Surrogate-model predictions for possibly hypothetical materials (not calculations):

tetragonal Hf$_5$Te$_4$(110) contact to monoclinic SrNb$_2$O$_6$(101) by ML-r²SCAN+rVV10 with HSE06 band edges (remark: this method failed a lab check) -> E$_F$ − E$_v$ at the interface 4.26 eV
tetragonal MoO$_2$(001) contact to tetragonal SnO$_2$(110), coincidence cell 4 by ML-r²SCAN+rVV10 with HSE06 band edges (remark: this method failed a lab check) -> E$_F$ − E$_v$ at the interface 3.03 eV
cubic YZn(100) contact to tetragonal K$_2$PdCl$_4$(001) by ML-r²SCAN+rVV10 with HSE06 band edges (remark: this method failed a lab check) -> E$_F$ − E$_v$ at the interface 2.73 eV
monoclinic Pt$_3$Si(10-1) contact to monoclinic ZrS$_3$(001) by ML-r²SCAN+rVV10 with HSE06 band edges (remark: this method failed a lab check) -> E$_F$ − E$_v$ at the interface 1.69 eV
rhombohedral PdCoO$_2$(0001) contact to rhombohedral La$_4$Ti$_3$O$_{12}$(0001) by ML-r²SCAN+rVV10 with HSE06 band edges (remark: this method failed a lab check) -> E$_F$ − E$_v$ at the interface 3.72 eV
P63/m Ti3Se4(10-10) on F-43m GaN(110) by ML-r²SCAN+rVV10 with HSE06 band edges (remark: this method failed a lab check) -> E$_F$ − E$_v$ at the interface 2.46 eV
bcc Cr(110) contact to cubic CaO(100) by ML-r²SCAN+rVV10 with HSE06 band edges (remark: this method failed a lab check) -> E$_F$ − E$_v$ at the interface 3.51 eV
CuAl2-type FeSn$_2$(100) contact to tetragonal CaMoO$_4$(101) by ML-r²SCAN+rVV10 with HSE06 band edges (remark: this method failed a lab check) -> E$_F$ − E$_v$ at the interface 3.89 eV
bcc Nb(110) contact to rhombohedral TlBiS$_2$(01-12) by ML-r²SCAN+rVV10 with HSE06 band edges (remark: this method failed a lab check) -> E$_F$ − E$_v$ at the interface 0.55 eV
orthorhombic Y$_3$Ge$_5$(010) contact to trigonal Te(10-10) by ML-r²SCAN+rVV10 with HSE06 band edges (remark: this method failed a lab check) -> E$_F$ − E$_v$ at the interface 0.04 eV
CrB-type NiB(111) contact to monoclinic TaON(100) by ML-r²SCAN+rVV10 with HSE06 band edges (remark: this method failed a lab check) -> E$_F$ − E$_v$ at the interface 2.64 eV
MoSi2-type TaNi$_2$(110) contact to cubic BAs(111)B by ML-r²SCAN+rVV10 with HSE06 band edges (remark: this method failed a lab check) -> E$_F$ − E$_v$ at the interface 0.40 eV
fcc Au(111) contact to cubic Y$_3$Al$_5$O$_{12}$(110) by ML-r²SCAN+rVV10 with HSE06 band edges (remark: this method failed a lab check) -> E$_F$ − E$_v$ at the interface 2.88 eV
P6/mmm YSi2(11-20) on I41/amd ThCl4(001), fit 2 by ML-r²SCAN+rVV10 with HSE06 band edges (remark: this method failed a lab check) -> E$_F$ − E$_v$ at the interface 4.23 eV
cubic SrHg(110) contact to tetragonal AgInS$_2$(101) by ML-r²SCAN+rVV10 with HSE06 band edges (remark: this method failed a lab check) -> E$_F$ − E$_v$ at the interface 1.49 eV
bcc Nb(110) contact to trigonal MgI$_2$(0001) by ML-r²SCAN+rVV10 with HSE06 band edges (remark: this method failed a lab check) -> E$_F$ − E$_v$ at the interface 3.34 eV